These calculated values have been blurred a little, so none is exact

approximate DFT-HSE06 gives Mg on Al's site next to interstitial H in alpha-Al2O3 in R-3c a complex binding energy (EF at the VBM, energy released on pairing) of 0.61 eV.
approximate DFT-HSE06 predicts that the (B_Si + B_Si) complex in 4H-silicon carbide has a complex binding energy (neutral defects, energy released on pairing) of 1.67 eV.
approximate DFT-HSE06 gives the (Ge_Ga + O_i) complex in monoclinic gallium oxide a complex binding energy (Ge_Ga[+1] + O_i[+1] -> (Ge_Ga–O_i)[+2], energy released on pairing) of -0.42 eV.
approximate DFT-HSE06 gives the (La_Hf + La_Hf) complex in HfO2 (hafnium oxide) in Pca21, #29 a complex binding energy (EF at midgap, energy released on pairing) of 0.11 eV.
approximate DFT-HSE06 gives the (C_N + V_N) complex in 2H-aluminum nitride a complex binding energy (C_N[-1] + V_N[0] -> (C_N–V_N)[-1], energy released on pairing) of 0.52 eV.
approximate DFT-HSE06 gives the (Mg_Ga + Zn_Ga) complex in zinc-blende gallium arsenide (remark: Mg_Ga–Zn_Ga(-1) may not be converged) a complex binding energy (neutral defects, energy released on pairing) of -0.12 eV.
approximate DFT-HSE06 gives Ga on Hf's site next to La on Zr's site in HfZrO4 in Pc (an ordered alloy) a complex binding energy (Ga_Hf[-1] + La_Zr[-1] -> (Ga_Hf–La_Zr)[-2], energy released on pairing) of -0.17 eV.
approximate DFT-HSE06 predicts that Ga on Si's site next to interstitial Fe in diamond cubic Si in Fd-3m has a complex binding energy (Ga_Si[-1] + Fe_i[+1] -> (Ga_Si–Fe_i)[0], energy released on pairing) of 0.66 eV.
approximate DFT-HSE06 predicts that the (Mg_In + Zr_In) complex in bixbyite indium oxide in Ia-3, #206 has a complex binding energy (neutral defects, energy released on pairing) of 2.31 eV.
approximate DFT-HSE06 gives the (Ge_Si + V_Si) complex in low quartz (silica) (remark: Ge_Si–v_Si(-4) has rearranged away from the named sites; Ge_Si–v_Si(-4) may not be converged; Ge_Si–v_Si can rearrange into a lower defect; v_Si(-4) may not be converged) a complex binding energy (EF at the CBM, energy released on pairing) of 0.46 eV.